Surrogate-model predictions

formula, space group, case, functional, result
4H-SiC, P63mc, Sc on C's site next to interstitial F, ML-predicted hybrid DFT (HSE06), "binding energy (Sc_C (q = +1) + F_i (q = -1) -> (Sc_C–F_i) (q = 0), positive = bound) 1.93 eV"
alpha-Al2O3, R-3c, N on O's site next to Si on O's site, surrogate hybrid DFT (HSE06), "binding energy (N_O (q = -1) + Si_O (q = +2) -> (N_O–Si_O) (q = +1), positive = bound) 3.05 eV"